# Properties predicted by machine learning

* MnBa4Te4Se (No. 82), evaluated at temperature T = 300 K: ML-r²SCAN+rVV10 lattice thermal conductivity 1.4 W/(m·K)
* KPr2S2O8F3 (No. 15), evaluated at temperature T = 300 K: ML-r2SCAN meta-GGA lattice thermal conductivity 1.5 W/(m·K)
* BiTeCl (Pnma), at 300 K: ML-r²SCAN+rVV10 lattice thermal conductivity 1.2 W/(m·K)
* RaBiO5P (No. 2), evaluated at temperature T = 300 K: ML-r2SCAN meta-GGA lattice thermal conductivity 1.7 W/(m·K)
* CuHf6O13 (R-3), at 300 K: ML-r²SCAN+U lattice thermal conductivity 3.3 W/(m·K)
* Rb2CuP (Cmcm), at 300 K: ML-r²SCAN+rVV10 lattice thermal conductivity 1.3 W/(m·K)
* MnCa2P2 (No. 72), evaluated at temperature T = 300 K: ML-r2SCAN meta-GGA lattice thermal conductivity 4 W/(m·K)
* NiGaF6 (P-1), at 300 K: ML-r²SCAN+U lattice thermal conductivity 9 W/(m·K)
* NbRhSn (F-43m), at 300 K: ML-r2SCAN meta-GGA lattice thermal conductivity 19 W/(m·K)
* K3Rh2Br9 (P63/mmc), at 300 K: ML-r²SCAN+rVV10 lattice thermal conductivity 0.4 W/(m·K)
* Ho2NiO4 (C2/m), at 300 K: ML-r2SCAN meta-GGA lattice thermal conductivity 4 W/(m·K)
* RuTi2O5 (No. 47), evaluated at temperature T = 300 K: ML-r²SCAN+U lattice thermal conductivity 9 W/(m·K)